Learned estimates of DFT results for materials that may not exist (not calculations)

| formula | symmetry | method | states at Fermi level with spin-orbit coupling [per eV per atom] |
|---|---|---|---|
| Fe3Ir2Si5 | Ibam | ML-r²SCAN | 0.203 |
| AgRh4Si | C2/c | ML-r²SCAN | 0.89 |